Estimates, from a fitted model

compound | ML-estimated Debye temperature [K]
Sr3NiRhSe6 | 220
Lu0.04Sb1.96Se3 | 180
MnEuGe | 250
LaSi₃ | 410
AgRbTe₃Zr | 150
MgNa₂Ge₅O₁₂ | 480
HgAlC₄O₄ | 260
Ca2Cr | 240